ML estimates for possibly hypothetical materials (not calculations).

Sb₂Te₃ (R-3m) was studied in ML-r2SCAN + spin-orbit coupling, where its valence-band spin-splitting strength α_v equals 0.0000 eV Å.
La8YBi7S16O8 (Pc) was studied in ML-r2SCAN + spin-orbit coupling, where its valence-band spin-splitting strength α_v equals 0.1553 eV Å.
C₃₂H₁₆Br₂N₈Sn (P-1) was studied in ML-r2SCAN + spin-orbit coupling, where its valence-band spin-splitting strength α_v equals 0.0000 eV Å.
Within ML-r2SCAN + spin-orbit coupling, Cs₂Er₆S₇O₆ (P-1) is found to have a valence-band spin-splitting strength α_v of 0.0000 eV Å.
Within ML-r2SCAN + spin-orbit coupling, LiMn2AsS4 (I-42m) is found to have a valence-band spin-splitting strength α_v of 0.0865 eV Å.
Rb₆H₄Pt₃Se₆S (P-1) was studied in ML-r2SCAN + spin-orbit coupling, where its valence-band spin-splitting strength α_v equals 0.0000 eV Å.
Within ML-r2SCAN + spin-orbit coupling, Rb5PSe4F2 (Amm2) is found to have a valence-band spin-splitting strength α_v of 0.0931 eV Å.
LaAgMnTe₃ (P2₁/m) was studied in ML-r2SCAN + spin-orbit coupling, where its valence-band spin-splitting strength α_v equals 0.0000 eV Å.